Estimates for ideal, clean interfaces

formula	method	remark	work of separation [J/m²]
ZnF2 (110)/BAsO4 (100) stack	estimated r²SCAN+rVV10	-	0.4
TiNb3O6 (10-11)/SrCN2 (01-12) stack	estimated r²SCAN+rVV10	-	1.5
Mg2Sn (110)/HfSe3 (001) stack	estimated r²SCAN+rVV10	-	0.7
CuMnAs (001)/Cu3Al (021) stack	estimated r²SCAN+rVV10	-	3.1
Fm-3m ThN(111) on P63/mmc BN(0001)	estimated r²SCAN+rVV10	this method failed a lab check: work of separation	0.5
Ni3Se2 (10-11)/HfC (100) stack	estimated r²SCAN+rVV10	-	1.4
ZrRh3 (100)/HoS (100) stack	estimated r²SCAN+rVV10	-	3
TeO3 (01-12)/Ca2Ge (001) stack	estimated r²SCAN+rVV10	-	4.8
Al (001) deposited on rock salt-type LiCl (001)	estimated r²SCAN+rVV10	this method failed a lab check: a work of adhesion's change between two substrates	0.2
YTaO4 (010)/NaErS2 (0001) stack	estimated r²SCAN+rVV10	-	0.4
VN (100)/W2B (001) stack	estimated r²SCAN+rVV10	-	4.1
rhombohedral InSe (0001)/Sr2ZnN2 (110) stack	estimated r²SCAN+rVV10	-	0.4